# Neural-network predictions

When the interface between Ga0.6Al0.4O1.5 and 4H-SiC is calculated with ML-r2SCAN with hybrid band edges (remark: a learned potential made the glass; this method failed a lab check), the band offset CBM(insulator) − CBM(semiconductor) is -0.5 eV.
When InMg4S2 (P21212) is calculated with ML-r2SCAN+rVV10, the predicted energy gap is 0.0 eV.
We ran an ML model of a dielectric-dependent hybrid + spin-orbit coupling on Ba0.5Ca0.5SnO3/KTa0.5Nb0.5O3 on KNbO3(001) (remark: this method failed a lab check) and found that its band offset CBM(second layer) − CBM(first layer) is -0.4 eV.
When the (001) surface of Zn4CdS5 (I-4m2) (from the bulk band edges) is calculated with ML-hybrid DFT (HSE06), the ionisation energy is 6.2 eV.
When amorphous Ni46Hf39Al15 oxide is calculated with ML-r2SCAN with HSE06's shift (remark: a learned potential made the glass; this method failed a lab check), the predicted E_Tauc is 4.7 eV.
When Li4Ge (I4/m) is calculated with ML-DFT (r2SCAN), the intrinsic resistivity at 300 K is 45 μΩ-cm.
We ran ML-r2SCAN+rVV10 on the CuAu(001)/In(101) interface (remark: this method failed a lab check) and found that its ideal work of separation is 2.5 J/m^2.
We ran ML-HSEsol on Cs4LiCd8TePb3Cl16 (P1) and found that its static dielectric constant κ is 12.
When the Sr8Sb4OF2 (001) surface (I4/mmm) (from the bulk band edges) is calculated with ML-DFT (r2SCAN), the ionisation energy is 3.7 eV.
We ran ML-r2SCAN on a learned potential's paths on Ag migration by the vacancy mechanism in Ag3ScS4 (I-42m) (path: the easiest) and found that its migration energy barrier is 0.3 eV.
When the Pb2AsAt (10-10) surface (R-3m) is calculated with ML-r2SCAN+rVV10, the WF is 4.3 eV.
When a dilute Pt impurity in A15 tungsten is calculated with ML-DFT (r2SCAN), the enthalpy of solution from the pure element is -0.1 eV.
We ran ML-HSE06 + spin-orbit coupling on the In0.5Ga0.5As0.1875P0.8125/In0.1875Al0.375Ga0.4375As0.75Sb0.25 interface, pseudomorphic on GaAs(001) (remark: this method failed a lab check) and found that its band offset CBM(second layer) − CBM(first layer) is 0.2 eV.
We ran ML-DFT (r2SCAN) on Ho and La on each other's sites in LaHo3S6 (P21/m) (charge: 0) and found that its E_f (close antisite pair) is 0.5 eV.
When Cd3Y3LaSb10 (Pm-3m) is calculated with ML-DFT (r2SCAN), the E_f is -0.6 eV/atom.
When Pt2Co2TaLaRa2O12 (P-1) is calculated with ML-DFT (r2SCAN), the conduction-band effective mass is 1.6 m_e.